1. Tl2YScS4 in P2/m: ML-r2SCAN+rVV10 m*h,∥c 0.251 m_e
2. Li3RhF6 in Pna2_1: ML-r²SCAN m*h,∥c 20.1 m_e
3. K3NaTl4Br8 in R-3m: ML-r2SCAN+rVV10 m*h,∥c 0.94 m_e
4. KCs2Sc3F12 in R-3m: ML-r²SCAN m*h,∥c 13.9 m_e
5. KCdPCl6 in P312: ML-r2SCAN+rVV10 m*h,∥c 14.5 m_e
6. BaZn2O3 in Cmc2_1: ML-r²SCAN m*h,∥c 2.64 m_e
7. silicon nitride imide in Cmc2_1: ML-r²SCAN m*h,∥c 1.73 m_e
8. C10H12BrN5O3 in P2_1: ML-r2SCAN+rVV10 m*h,∥c 6.4 m_e